{"compound": "U₄PTe₂Se", "space_group": "No. 10", "method": "ML-r2SCAN", "reflectance at a wavelength of 550 nm [%]": 32}
{"compound": "Cs2CaGeO4", "space_group": "I-42m", "method": "ML-r2SCAN", "largest longitudinal piezoelectric stress constant [C/m2]": 0.2}
{"compound": "C15H15ClAuP3", "space_group": "Cmc21", "method": "ML-r2SCAN+rVV10 shifted to the HSE06 gap", "589 nm refractive index": 2.0}
{"compound": "Ba3CoTaO7", "space_group": "P21/m", "method": "ML-r2SCAN+U", "hole DOS effective mass [m0]": 6}
{"compound": "Zr₅Pb₃", "space_group": "No. 140", "method": "ML-r2SCAN", "reflectance at a wavelength of 633 nm [%]": 48}
{"compound": "TlMgInCl6", "space_group": "P312", "method": "ML-r2SCAN+rVV10", "in-plane electron effective mass m*ab [m0]": 1.2}
{"compound": "TiNi₇Ge₂As₂", "space_group": "No. 139", "method": "ML-r2SCAN", "imaginary part of the dielectric constant due to interband transitions at 1.25 eV": 43}
{"compound": "Co₂HfS₄", "space_group": "No. 91", "method": "ML-r2SCAN", "hole effective mass along [001] [m0]": 2.6}
{"compound": "SiNiSb₄", "space_group": "No. 15", "method": "ML-r2SCAN+rVV10", "avg. Im ε_inter for λ from 800 to 2500 nm": 38}
{"compound": "Cr₂Co₃Ge₂", "space_group": "No. 160", "method": "ML-r2SCAN", "saturation magnetic polarisation Js [T]": 0.63}
{"compound": "C₁₁H₁₄O₃S₂", "space_group": "No. 4", "method": "ML-r2SCAN+rVV10 shifted to the HSE06 gap", "Abbe number (νd)": 28}
{"compound": "Li₃FeO₃", "space_group": "No. 217", "method": "ML-r2SCAN+U", "Poisson ratio": 0.25}